Estimates, from a fitted model

Columns: ML-estimated bulk modulus [gigapascals]; ML-estimated Debye temperature [kelvin]; ML-estimated formation enthalpy [eV/atom]; ML-estimated melting point [K]; ML-estimated atomic volume [Å³]
Al2CaO7Sm2 [I4/mmm], 172 610 -3.64 2100 11.20
SbN<sub>2</sub>, 66 340 0.51 900 13.87
TaMnV, 218 350 -0.15 2000 14.51
EuPt<sub>3</sub>B<sub>0.432</sub>P<sub>0.048</sub>, 166 210 -0.82 1900 17.02
Ti<sub>3</sub>Si, 127 440 -0.52 2000 15.87
IrCa<sub>6</sub>O<sub>8</sub>, 125 470 -2.83 2000 13.33
EuNiGe<sub>2.7</sub>Sn<sub>0.3</sub>, 78 280 -0.56 1200 19.11
beryllium arsenide, 83 500 -0.28 1800 14.31
CrTaGe, 184 380 -0.29 1900 14.73
H<sub>2</sub>ReO<sub>3</sub>, 56 350 -1.25 760 9.77
EuMoO4, 89 350 -2.76 1700 13.87
calcium diboride, 120 800 -0.39 2200 12.72
CuGa<sub>2</sub>V<sub>4</sub>O<sub>14</sub>, 82 440 -2.19 1300 12.77
Mn<sub>4</sub>YbBaO<sub>7</sub> [P31c], 115 380 -2.52 1900 12.98
Co<sub>2.51</sub>Ni<sub>0.49</sub>Nb<sub>2</sub>O<sub>8</sub> [Cmce], 159 460 -2.16 1700 11.06
DyBr<sub>12</sub>, 9.0 110 -0.70 390 34.9